About these data: all values are estimated by a machine-learned model of the named method and are neither calculated nor measured. Some random noise has been added.

Applied to Sc on Ge's site next to interstitial Sc in rutile GeO2 (P42/mnm), ML-estimated DFT-HSE06 gives the binding energy (positive if they attract) (between neutral defects) as 3.92 eV.
The table lists the ML-estimated DFT-HSE06 E_bind for neutral pair from neutral constituents (positive means attraction) for a complex of interstitial Ni and a N substitutional on O in wurtzite beryllium oxide (P6_3mc) as about 6.99 eV.
The ML-estimated DFT-HSE06 functional places the E_bind (neutral defects, positive = bound) for the complex formed by a chromium interstitial and scandium at the aluminum position in θ-Al2O3 at about 0.9 eV.
For a system consisting of a P_O-Na_N pair in sinoite (Si₂N₂O), the ML-estimated DFT-HSE06 binding energy of the complex (energy released on pairing) for neutral pair from neutral constituents is 1.5 eV.
Applied to a Ni interstitial neighboring a Cl interstitial in gallium arsenide (GaAs), ML-estimated DFT-HSE06 gives the complex binding energy (energy released on pairing) for neutral pair from neutral constituents as about 0.4 eV.
The binding energy (positive if they attract) (between neutral defects) for the (Ta_Zr–S_i) defect complex in ordered Hf0.5Zr0.5O2 (Pc, ordered arrangement of the alloy atoms), according to ML-estimated DFT-HSE06, is 3.66 eV.
